Estimates for ideal, clean interfaces

compound, functional, remark, work of separation W_sep [J/m^2]
film of CsCl-type HoHg(110) on hexagonal Ho(10-10), surrogate r2SCAN+rVV10, -, 2.08
film of orthorhombic Zn2SnO4(011) [spinel (111)] on cubic ZrO2(111), surrogate r2SCAN+rVV10, -, 2.59
Fm-3m LiI(100) on Fm-3m PbSe(100), surrogate r2SCAN+rVV10, -, 0.5
Fd-3m Si(100) on F-43m GaP(111)A, surrogate r2SCAN+rVV10, -, 1.65
film of B20 PdGa(110) on tetragonal Hf3Si2(100), surrogate r2SCAN+rVV10, -, 3.8
Fddd TiGe2(010) on Pm-3m SrTl(111), surrogate r2SCAN+rVV10, -, 1.47
Re(0001)/tetragonal zirconia-type HfO2(001) stack, surrogate r2SCAN+rVV10, this method failed a lab check: a work of adhesion's change between two substrates, 1.8
film of hexagonal BeO(11-20) on cubic YNiBi(110), surrogate r2SCAN+rVV10, -, 0.69
Pm-3m HfRu(100) on P21/m ZrSe3(001), surrogate r2SCAN+rVV10, this method failed a lab check: work of separation, 3.26
film of TiSi2(021) [Cmcm] on tetragonal Cu2ZnGeSe4(101), surrogate r2SCAN+rVV10, this method failed a lab check: work of separation, 1.24
I4/m Hf5Te4(110) on P63mc CdS(10-10), surrogate r2SCAN+rVV10, this method failed a lab check: work of separation, 0.74
film of orthorhombic ZrPtGe(001) on cubic FeCo(110), surrogate r2SCAN+rVV10, -, 3.63
film of hexagonal Ru(0001) on rhombohedral LiCoO2(0001), surrogate r2SCAN+rVV10, this method failed a lab check: work of separation, 0.99
C2/m NbSb2(10-1) on Pm-3n V3Sb(110), surrogate r2SCAN+rVV10, -, 3.62
film of orthorhombic FeP2(010) on tetragonal KAgO(101), surrogate r2SCAN+rVV10, -, 1.2
film of cubic PbS(110) on anti-bixbyite Mg3P2(110), surrogate r2SCAN+rVV10, -, 1.12
film of trigonal Te(10-10) on monoclinic Ga4GeO8(001), surrogate r2SCAN+rVV10, -, 0.37
film of cubic Mo3Si(111) on cubic V3Sb(111), surrogate r2SCAN+rVV10, -, 5.41
K(110)/PdCoO2(01−12) stack, surrogate r2SCAN+rVV10, "this method has passed no lab check, and failed one on pairs that react", 1.16
film of orthorhombic Ru5Si3(010) on hexagonal V2AlC(0001), surrogate r2SCAN+rVV10, -, 5.46
film of hcp Er(0001) on orthorhombic CsS(010), surrogate r2SCAN+rVV10, this method failed a lab check: work of separation, 1.69
film of B27-TiB(001) on cubic AcH2(110), surrogate r2SCAN+rVV10, -, 1.72
film of hexagonal WC(10-10) on hcp Lu(0001), surrogate r2SCAN+rVV10, -, 4.6
film of L12 VIr3(100) on tetragonal TiAl3(001), surrogate r2SCAN+rVV10, -, 6.5